## tetragonal HfTaCN in P4/mmm
ML-r²SCAN results
reflectance dip wavelength: 395 nm

## triclinic TbSi2Ge2 in P-1
ML-r²SCAN results
elastic stiffness C12: 49 GPa

## Hf3Ti3MnTe2 in P-62m
ML-r²SCAN results
magnetic moment: 0.153 μB per atom

## Au4SnBi2Ag in I4/mmm
ML-r²SCAN+rVV10 results
luminous transmittance T_lum for a 10 nm thin film: 18.7 %